formula	method	remark	predicted Tauc gap [eV]
Sn<sub>0.64</sub>Zn<sub>0.26</sub>Si<sub>0.1</sub>O<sub>1.74</sub> glass	ML-r²SCAN with HSE06's shift	a learned potential made the glass; this method failed a lab check	2.42
amorphous Nb87Pb13 oxide	ML-r²SCAN with HSE06's shift	a learned potential made the glass; this method failed a lab check	4.04
Sn<sub>0.6</sub>Ta<sub>0.27</sub>Y<sub>0.13</sub>O<sub>2.07</sub> glass	ML-r²SCAN with HSE06's shift	a learned potential made the glass; this method failed a lab check	3.64
Hf<sub>0.36</sub>Ti<sub>0.32</sub>Nb<sub>0.32</sub>O<sub>2.16</sub> glass	ML-r²SCAN with HSE06's shift	a learned potential made the glass; this method failed a lab check	4.20
amorphous Si61Ti39 oxide	ML-r²SCAN with HSE06's shift	a learned potential made the glass; this method failed a lab check	4.68
Si<sub>0.63</sub>Hf<sub>0.34</sub>Nb<sub>0.03</sub>O<sub>2.015</sub> glass	ML-r²SCAN with HSE06's shift	a learned potential made the glass; this method failed a lab check	5.26
ZrAlO<sub>x</sub>N<sub>y</sub> glass (Zr:Al = 78:22, O:N = 72:28)	ML-r²SCAN with HSE06's shift	a learned potential made the glass; this method failed a lab check	3.55
SiAlO<sub>x</sub>N<sub>y</sub> glass (Si:Al = 74:26, O:N = 81:19)	ML-r²SCAN with HSE06's shift	a learned potential made the glass; this method failed a lab check	5.91
amorphous Ta81Ca19 oxynitride with 72% N	ML-r²SCAN with HSE06's shift	a learned potential made the glass; this method failed a lab check	3.02
amorphous La88Mo12 oxide	ML-r²SCAN with HSE06's shift	a learned potential made the glass; this method failed a lab check	4.03
Zr<sub>0.53</sub>Bi<sub>0.47</sub>O<sub>1.765</sub> glass	ML-r²SCAN with HSE06's shift	a learned potential made the glass; this method failed a lab check	3.62
Ta<sub>0.75</sub>Hf<sub>0.25</sub>O<sub>2.375</sub> glass	ML-r²SCAN with HSE06's shift	a learned potential made the glass; this method failed a lab check	4.72
AlLaO<sub>x</sub>N<sub>y</sub> glass (Al:La = 82:18, O:N = 70:30)	ML-r²SCAN with HSE06's shift	a learned potential made the glass; this method failed a lab check	4.61
SiAlO<sub>x</sub>N<sub>y</sub> glass (Si:Al = 78:22, O:N = 56:44)	ML-r²SCAN with HSE06's shift	a learned potential made the glass; this method failed a lab check	5.32
amorphous Hf73Y16Al11 oxide	ML-r²SCAN with HSE06's shift	a learned potential made the glass; this method failed a lab check	5.55
Ge<sub>17</sub>Sb<sub>5</sub>Te<sub>78</sub> glass	ML-r²SCAN with HSE06's shift	a learned potential made the glass; this method failed a lab check	0.57